Surrogate-model predictions

## NiSb2(010) (Pnnm) on a CuGaS2(101) (I-42d) substrate
estimated r2SCAN+rVV10 results
remark: this method failed a lab check: work of separation
work of separation: 0.73 J/m²

## Pmmn Cu3Al(001) on Fm-3m Al(111)
estimated r2SCAN+rVV10 results
work of separation: 2.75 J/m²

## P4mm PbTiO3(100) on Pnma CuSbS2(001)
estimated r2SCAN+rVV10 results
work of separation: 0.56 J/m²

## W(100) (Im-3m) on a Nb2GaC(0001) (P63/mmc) substrate
estimated r2SCAN+rVV10 results
work of separation: 5.32 J/m²